Surrogate-model predictions

crystal & method & remark & result \\
\hline
P-6m2 NbN(10-10) on P42/mnm ZnF2(110) & ML-estimated r2SCAN+rVV10 & this method failed a lab check: work of separation & interface separation energy 0.96 J/m2 \\
Fddd InOF(101) on C2/m BaBiO3(010) & ML-estimated r2SCAN+rVV10 & - & interface separation energy 1.49 J/m2 \\
SmRh(110) on NbAu$_2$(10$\bar{1}$1) & ML-estimated r2SCAN+rVV10 & - & interface separation energy 3.11 J/m2 \\
rhombohedral Al$_2$O$_3$(0001) on CsCl(110) & ML-estimated r2SCAN+rVV10 & - & interface separation energy 1.09 J/m2 \\
Ta(110) on RbHoS$_2$(11$\bar{2}$0) & ML-estimated r2SCAN+rVV10 & this method failed a lab check: work of separation & interface separation energy 1.65 J/m2 \\
AgMg(110) coating on Zr-terminated CaZrO$_3$(010) (orthorhombic perovskite type) & ML-estimated r2SCAN+rVV10 & this method failed a lab check: a work of adhesion's change between two substrates & work of interfacial separation per unit area 1.1 J/m2 \\
HoRh(100) on Ni$_3$Se$_2$(10$\bar{1}$1) & ML-estimated r2SCAN+rVV10 & - & interface separation energy 2.57 J/m2 \\
Cu(111) on ZrW$_2$(111) & ML-estimated r2SCAN+rVV10 & - & interface separation energy 4.15 J/m2 \\
Pm-3m TiIr3(100) on Fd-3m Si(111) & ML-estimated r2SCAN+rVV10 & this method failed a lab check: work of separation & interface separation energy 4.58 J/m2 \\
W$_2$C(010) on LaRh$_2$(111) & ML-estimated r2SCAN+rVV10 & - & interface separation energy 3.75 J/m2 \\
Pnnm PtGe2(101) on Im-3m W(110) & ML-estimated r2SCAN+rVV10 & - & interface separation energy 3.64 J/m2 \\
hexagonal La(0001) on MgGeO$_3$(110) & ML-estimated r2SCAN+rVV10 & this method failed a lab check: work of separation & interface separation energy 1.14 J/m2 \\
Pm-3m YB6(111) on P63/mmc Mg(0001) & ML-estimated r2SCAN+rVV10 & - & interface separation energy 1.17 J/m2 \\
In(101) on Cu(100) & ML-estimated r2SCAN+rVV10 & - & interface separation energy 2.13 J/m2 \\
GdSb(100) on Ta$_2$Ni(110) & ML-estimated r2SCAN+rVV10 & - & interface separation energy 3.13 J/m2 \\
I4/mcm Pt3Ge(101) on Fd-3m LaMg2(111) & ML-estimated r2SCAN+rVV10 & - & interface separation energy 3.78 J/m2 \\
Zn(0001) on CaF2(111) (fluorite structure) & ML-estimated r2SCAN+rVV10 & this method failed a lab check: a work of adhesion's change between two substrates & work of interfacial separation per unit area 0.38 J/m2 \\
P-3m1 Zr5Te6(11-20) on R-3m RbDyS2(0001) & ML-estimated r2SCAN+rVV10 & this method failed a lab check: work of separation & interface separation energy 0.33 J/m2 \\
Co$_2$Si(100) on YNi$_2$(110) & ML-estimated r2SCAN+rVV10 & - & interface separation energy 4.59 J/m2 \\
Fd-3m LaRu2(100) on Pnma LaGaO3(100) & ML-estimated r2SCAN+rVV10 & this method failed a lab check: work of separation & interface separation energy 1.83 J/m2 \\
P63mc CdS(10-10) on R-3m KYS2(0001) & ML-estimated r2SCAN+rVV10 & - & interface separation energy 0.36 J/m2 \\
ZnGeN$_2$(010) on BeSe(110) & ML-estimated r2SCAN+rVV10 & - & interface separation energy 0.72 J/m2 \\
Nb$_2$Se$_3$(10$\bar{1}$) on Rb$_2$TeCl$_6$(100) & ML-estimated r2SCAN+rVV10 & this method failed a lab check: work of separation & interface separation energy 0.23 J/m2 \\
monoclinic MoO$_2$(100) on Ba$_3$V$_2$O$_8$(0001) & ML-estimated r2SCAN+rVV10 & this method failed a lab check: work of separation & interface separation energy 0.55 J/m2 \\